the (100) Zr₄BN₃ surface (Pm3̄m, No. 221) was studied in an ML model of the study of adsorption in HSE06 (starting from r2SCAN's structures), where its adsorption energy of CO by HSE06 equals -1.38 eV.